Approximate values: calculated results with some random noise added.

Result for B replacing Ge or Si at the interface between Ge and the Si(111) substrate (1.95×10¹⁴ atoms/cm²), approximate r2SCAN level, interfacial segregation energy (Ge bulk reference): 0.11 eV.
For reference, the approximate HSE06 conduction-band offset (In0.25Ga0.75N minus GaN) for the junction between the In0.25Ga0.75N layer and the underlying (0001)-oriented GaN is about -0.5 eV.
Property: metastable transition level ε(0/−1) measured from the VBM; system: a vacancy of Al next to a vacancy of As in zinc-blende AlAs (F-43m); approximate r2SCAN value: about 1.22 eV.
The unrelaxed W_sep that approximate r2SCAN assigns to Cr3Mo on amorphous ZrO2 (remark: a learned potential made the glass) is about 3.45 J m⁻².
As for B substituting for Ge or Si at the interface between Si0.5Ge0.5 and the Ge(001) substrate (1.55×10¹⁴ atoms/cm²) (remark: the alloy is an ordered stand-in), the energy change on moving the impurity from the main interface site to a substitutional site in the germanium interior with approximate HSE06 comes out at about 0.0 eV.
In the case of diffusion of interstitial Mn in YOF (No. 166, rhombohedral, +2 charge state, unpaired electrons: 5) (remark: In r2SCAN the search met a form with two or more host atoms on other elements' sites, 2.6 eV under the path's top), the migration energy for two-dimensional diffusion in the (0 0 1) plane from approximate r2SCAN is 3.1 eV.
The short answer is that the approximate PBE0 transition level ε(0/−2) measured from the VBM for La on Hf's site next to N on O's site in monoclinic HfO2 (P21/c) (remark: La_Hf–N_O(0) has rearranged away from the named sites; the host may rearrange around La_Hf–N_O(0)) is about 2.47 eV.
Applied to B substituting for Ge or Si at the Si0.75Ge0.25/Si(110) heterointerface (0.6×10¹⁴ atoms/cm²) (remark: the alloy is an ordered stand-in), approximate r2SCAN gives the interfacial segregation energy (Si bulk reference) as -0.09 eV.
Going by approximate r2SCAN+rVV10 with HSE06 band edges, the conduction-band offset (AlInP2 minus Au2O3) for a tetragonal AlInP2(100) [zincblende (110)]/orthorhombic Au2O3(110) heterostructure should be -0.40 eV.
Question: For Tl replacing Ge or Si at the interface between Ge and the Si(111) substrate (1.95×10¹⁴ atoms/cm²), what is the interfacial segregation energy (Si bulk reference) in approximate r2SCAN? Answer: about -0.32 eV.
If approximate r2SCAN with HSE06 band edges is used for the 6H-SiC(0001)/TiPdGe interface (remark: this method failed its lab check), the resulting hole Schottky barrier is about 2.31 eV.
According to approximate HSE06, the impurity energy difference (In0.5Ga0.5P bulk minus GaAs bulk) for Ge in place of Ga or In at the interface of In0.5Ga0.5P on GaAs(001) (1.56×10¹⁴ per cm²) equals 0.04 eV.
We report the approximate r2SCAN+rVV10 with HSE06 band edges valence-band offset (SiSe2 minus CdGeAs2) for an orthorhombic SiSe2(110)/tetragonal CdGeAs2(100) heterostructure as -2.1 eV.
For the pairing energy (neutral pair from neutral constituents, > 0 is attractive) for a pair made of a F dopant on a C site and an O interstitial defect in 4H-SiC, the approximate HSE06 value is 5.0 eV.
Here the valence-band offset (Ge minus Si0.25Ge0.75) for the interface of Ge on Si0.25Ge0.75(001) (remark: the alloy is an ordered stand-in) is given by approximate r2SCAN as 0.16 eV.
Question: For Bi in place of As at the interface of Al0.5Ga0.5As on GaAs(001) (1.56×10¹⁴ per cm²), what is the change in the band discontinuities ΔEv and ΔEc (Al0.5Ga0.5As minus GaAs) in approximate r2SCAN? Answer: 0.0 eV.
Approximate r2SCAN Em (3D) for H migration by the interstitial mechanism in Y2O3 (Ia-3, bixbyite, charge +1): about 1.1 eV.
Modelling PtSTe on ZrSSe (remark: unreliable, as it has next to no gap) with approximate r2SCAN+rVV10 with HSE06 band edges, one finds that the conduction-band offset (PtSTe minus ZrSSe) is 1.3 eV.
